Machine-learning estimates, not calculations

Q: What does ML-estimated r2SCAN+rVV10 give for P63/mmc NiAs(10-10) on R-3m KBiS2(10-14) (remark: this method failed a lab check: work of separation)?
A: The work of separation W_sep is 0.5 J/m².

Q: What does ML-estimated r2SCAN+rVV10 give for cubic BeSe (100) deposited on SiO2 (001) [P41212]?
A: The work of separation W_sep is 2.9 J/m².